Properties predicted by machine learning for possibly hypothetical materials (not simulated directly):

We ran ML-r2SCAN on Ti3AsIn (space group Cmcm, #63) and found that its shear sound velocity is 3.03 km s⁻¹.